| Crystal | Symmetry | System | Theory | Remark | Result |
|---|---|---|---|---|---|
| I4/mmm Ba2PbO4(110) on P21/m ZrS3(001) | - | - | ML-r2SCAN+rVV10 with HSE06 band edges | - | VBO (Ba2PbO4 relative to ZrS3) 0.00 eV |
| Co6In2C | P4/mmm | (112) surface | ML-DFT (r2SCAN) | - | specific surface energy 1.59 J/m2 |
| TiHf2O6 | #14 | - | ML-DFT (r2SCAN) | - | electronic dielectric constant 5.12 |
| SrPO2 | #5 | - | ML-DFT (r2SCAN) | without LO-TO splitting | highest-frequency Γ mode without LO–TO splitting 951 cm⁻¹ |
| (MgO)0.798(Nb2O5)0.093(PbO)0.109 glass | - | - | ML-r2SCAN with HSE06's shift | a learned potential made the glass; this method failed a lab check | predicted E_Tauc 4.13 eV |
| amorphous Ge26In25Te41Se8 | - | - | ML-r2SCAN+rVV10 | a learned potential made the glass | tensile modulus 30.9 GPa |
| V2Mn3Al | #164 | - | ML-DFT (r2SCAN) | - | ħω_p 3.47 eV |
| Cs3UF8 | #186 | - | ML-r2SCAN+U and HSE06 | - | static dielectric constant κ 7.4 |
| Cs2PdBr4 (cesium tetrabromopalladate(II)) | #123 | (100) slab | ML-r2SCAN+rVV10 | - | specific surface energy 0.22 J/m2 |
| PtFeO2 | R-3m | - | ML-r2SCAN+U | without LO-TO splitting | highest-frequency Γ mode without LO–TO splitting 657 cm⁻¹ |
| CaAg | #62 | - | ML-DFT (r2SCAN) | - | intrinsic resistivity at 300 K 12.1 uOhm cm |
| AlGaSb (93.75% Al)–InAsP (50% P) heterointerface on AlP0.25Sb0.75(001) | - | - | ML-HSE06 + spin-orbit coupling | this method failed a lab check | VBO (Al0.9375Ga0.0625Sb relative to InAs0.5P0.5) 0.55 eV |